# A fitted model's guesses for known or invented materials

MoSi2(001) [I4/mmm] on a B2O3(10-11) [P3_121] substrate, fit 2 by ML-r2SCAN+rVV10 with HSE06 band edges (remark: this method failed a lab check) → ΦBn 3.1 eV
LuLF in Pbcn, no. 60, at a temperature of 300 K by ML-DFT (r2SCAN) → isotopically pure lattice thermal conductivity 4 W/(m·K)
O7 Si2 Sm4 Te3 in I4_1/amd, no. 141 by ML-DFT (r2SCAN) → effective hole mass 0.9 mₑ
dimolybdenum nitride in P-31m, no. 162, Mo_i diffusion, path: the easiest by ML-r2SCAN on a learned potential's paths → migration barrier 0.9 eV
C7 Ta2 Ti20 Zn3 in Pm, no. 6 by ML-r2SCAN, quasi-harmonic to first order → r2SCAN-calculated average linear thermal expansivity at T = 300 K 7 ×10⁻⁶ K⁻¹
C2/c SrAl4O7(001) on I-42m Cu2CdGeTe4(110) by ML-r2SCAN+rVV10 with HSE06 band edges → hole barrier from the film into the substrate -2.8 eV
TaS2 contact to monolayer h-BN by ML-r2SCAN+rVV10 → work of separation without relaxation 0.3 J/m2
As4 Ca4 Si1(001) surface in P2_1/c, no. 14, from the bulk band edges by ML-DFT (r2SCAN) → VBM depth below vacuum 3.4 eV
Ba1 Cu1 O3 Y1 in P2/c, no. 13 by ML-r2SCANh (remark: without LO-TO splitting) → highest optical phonon frequency at Γ 679 1/cm
Br1 Mo1 Nd1 O4 in P-1, no. 2, Te dopant on a Br site by ML-r2SCAN with HSE06 band edges (remark: further charges may be stable; 4f levels left out) → (0/−) level relative to the valence band maximum 2.0 eV
interface between CuZn(110) and TiO2-ended cubic perovskite-structured SrTiO3(001) by ML-r2SCAN+rVV10 (remark: this method failed a lab check) → interfacial work of separation 0.9 J/m2
Al7 Na7 O31 Pb1 Ti8 in Cc, no. 9 by ML-hybrid DFT (HSE06) → estimated bandgap 4.1 eV
amorphous Co–Hf–B alloy (73 at.% Co, 14 at.% Hf and 13 at.% B) by ML-DFT (r2SCAN) (remark: a learned potential made the glass; the modulus is about 15% above a fully relaxed glass's) → elastic modulus (E) 157 GPa
In3AsSe2S in Cm, S on In's site by ML-r2SCAN+rVV10 with HSE06 band edges (remark: further charges may be stable) → (+/0) level relative to the valence band maximum 0.4 eV
FeSe2(010) [Pnnm]/Na4OI2(001) [I4/mmm] interface by ML-r2SCAN+rVV10 (remark: this method failed a lab check) → interfacial work of separation 0.3 J/m2
a-As–Te–S (20 at.% As, 14 at.% Te and 66 at.% S) by ML-r2SCAN+D3 (remark: a learned potential made the glass) → estimated electronic band gap ignoring tail states 1.6 eV